compound; method; remark; result
Y3TaO7 (010)/ScTaO4 (010) interface, fit 3; ML-r2SCAN+rVV10 with HSE06 band edges; -; valence offset (film less substrate) 1.44 eV
amorphous Sb oxynitride with 32% N; ML-r²SCAN; a learned potential made the glass; formation energy -1.17 eV/atom